Machine-learning estimates, not calculations

ML-predicted r2SCAN+rVV10 predicts that I4/m Hf5Te4(100) on I-42d CuGaS2(110) (remark: this method failed a lab check: work of separation) has a work of separation of 1.06 J/m².
ML-predicted r2SCAN+rVV10 predicts that the TiAl<sub>3</sub> (001)/Cu<sub>2</sub>HgSiTe<sub>4</sub> (001) interface (remark: this method failed a lab check: work of separation) has a work of separation of 1.84 J/m².
ML-predicted r2SCAN+rVV10 gives P63/mmc Ti2AlN(0001) on Cmcm Ta3N5(001) (remark: this method failed a lab check: work of separation) a work of separation of 4.77 J/m².
ML-predicted r2SCAN+rVV10 gives I4/m Hf5Te4(110) on P4/mmm TaRu(111) a work of separation of 2.52 J/m².
ML-predicted r2SCAN+rVV10 gives I41md NbP(001) on F-43m NdPdBi(110) (remark: this method failed a lab check: work of separation) a work of separation of 2.77 J/m².
ML-predicted r2SCAN+rVV10 predicts that the TaB<sub>2</sub> (0001)/K<sub>3</sub>OI (100) interface (remark: this method failed a lab check: work of separation) has a work of separation of 1.58 J/m².
ML-predicted r2SCAN+rVV10 gives the WSi<sub>2</sub> (001)/Ir<sub>2</sub>P (100) interface a work of separation of 5.56 J/m².
ML-predicted r2SCAN+rVV10 predicts that P63/mmc NiAs(10-10) on Fm-3m InTe(110) has a work of separation of 0.81 J/m².